Values estimated by a neural network for possibly hypothetical materials (not first-principles results).

1. R3c BiFeO3(11-20) on Pn-3m SiC2N4(110): ML-r2SCAN+rVV10 with HSE06 band edges valence offset (film less substrate) 0.00 eV
2. cubic FeS2(100) on an InSe(0001) [P-6m2] substrate: ML-r2SCAN+rVV10 with HSE06 band edges valence offset (film less substrate) -0.49 eV
3. rhombohedral SrNiF6(10-10) on a hexagonal BeO(10-10) substrate: ML-r2SCAN+rVV10 with HSE06 band edges valence offset (film less substrate) -1.76 eV
4. cubic SrTe(100) on a cubic Rb2O(110) substrate: ML-r2SCAN+rVV10 with HSE06 band edges valence offset (film less substrate) 0.53 eV
5. tetragonal Rb2CaH4(001) on a tetragonal GeO2(110) substrate: ML-r2SCAN+rVV10 with HSE06 band edges valence offset (film less substrate) 3.11 eV
6. cubic CaF2(111) on an orthorhombic RuP2(001) substrate: ML-r2SCAN+rVV10 with HSE06 band edges valence offset (film less substrate) -5.07 eV
7. I4/mmm CaO2(001) on Fm-3m PbTe(110), fit 2: ML-r2SCAN+rVV10 with HSE06 band edges valence offset (film less substrate) -1.73 eV
8. cubic CdF2(110) on a tetragonal CuInS2(101) substrate, lattice match 2: ML-r2SCAN+rVV10 with HSE06 band edges valence offset (film less substrate) -3.97 eV
9. F-43m GaAs(110) on Fm-3m Ba2MgWO6(110): ML-r2SCAN+rVV10 with HSE06 band edges valence offset (film less substrate) 3.37 eV
10. Fm-3m Cs2PbCl6(110) on P21/c Ca3WO6(001): ML-r2SCAN+rVV10 with HSE06 band edges valence offset (film less substrate) -0.95 eV
11. half-Heusler HoAuSn(110) on a rhombohedral RbPrSe2(0001) substrate, lattice match 3: ML-r2SCAN+rVV10 with HSE06 band edges (remark: 4f levels left out) valence offset (film less substrate) 0.24 eV
12. hexagonal InN(11-20) on a rhombohedral NaTmS2(10-14) substrate: ML-r2SCAN+rVV10 with HSE06 band edges (remark: 4f levels left out) valence offset (film less substrate) 0.28 eV